# Values estimated by a neural network for possibly hypothetical materials (not first-principles results)

When the Mg2TiAu3 (0001) surface in P-3m1 is calculated with ML-r2SCAN, the work function is 3.88 eV.

When the GaAs–InxGa1−xP (x = 0.1875) heterointerface, pseudomorphic on In0.0625Al0.9375P(001) is calculated with ML-HSE06+SOC (remark: this method failed a lab check), the hole barrier from the first layer into the second is 0.62 eV.